Throughout this document, values are a machine-learned model's estimates of what the named functional would produce, not calculations or measurements. Some random noise has been added.

The estimated r2SCAN meta-GGA data give the relaxed interfacial work of separation for the Be(0001)/B-terminated NbB₂(0001) junction incorporating 5.2 atoms/nm² of S (remark: not checked against measurements) as 0.1 J/m^2.
For a pair made of a cadmium dopant on a germanium site and a bismuth dopant on a germanium site in zinc-blende SiGe (F-43m, ordered mixed crystal), we find the estimated HSE06 hybrid DFT binding energy (positive means attraction) for neutral pair from neutral constituents to be 1.3 eV.
At the estimated HSE06 hybrid DFT level, the binding energy E$_b$ (positive means attraction) for neutral defects for the complex formed by interstitial fluorine and a titanium dopant on a gallium site (F$_\text{i}$–Ti$_\text{Ga}$) in GaP (gallium phosphide) is about 2.9 eV.
If you need the total cluster binding energy for a vacancy whose nearest neighbours include one Bi and one B in diamond cubic Si (Fd-3m) (remark: all defects neutral), estimated HSE06 hybrid DFT gives 2.30 eV.
Turning to an interface between Mo₃Ga (relaxed from COD 4003990) and Si(110) containing an extra W atom between lattice sites (remark: an idealized interface), the estimated r2SCAN meta-GGA segregation energy (minimum dopant energy over interface sites minus its energy within the semiconductor) amounts to about -2.94 eV.
Q: What is the estimated HSE06 hybrid DFT complex binding energy (energy cost of separating the pair) for neutral defects for Nb on Zn's site next to interstitial S in zinc-blende ZnSe (F-43m)? A: 2.9 eV.
According to estimated r2SCAN meta-GGA, the best-site segregation energy for one Ta atom in an interstitial position at the junction of PtGe₂ and Si(110) (remark: an idealized interface) equals -1.81 eV.
The estimated r2SCAN meta-GGA value of the interfacial segregation energy for interstitial Pd at an interface site in the Y₂Au/Si(001) stack (remark: an idealized interface) is -2.2 eV.
Note that the estimated HSE06 hybrid DFT binding energy for neutral defects (isolated defects minus complex) for N_Ge-Zn_Ge in diamond-cubic Ge (Fd-3m) is 1.73 eV.
Estimated HSE06 hybrid DFT puts the interstitial detachment energy (cost of moving the added interstitial far from the cluster, all species neutral) for interstitial Fe added to a vacant site bordered by four Ga in substitutional positions in diamond-cubic Ge (Fd-3m, #227) at about 2.14 eV.
According to estimated HSE06 hybrid DFT, the complex binding energy for neutral defects (positive if bound) for Sc$_{\mathrm{Si}}$-Ni$_{\mathrm{i}}$ in Si equals 2.06 eV.
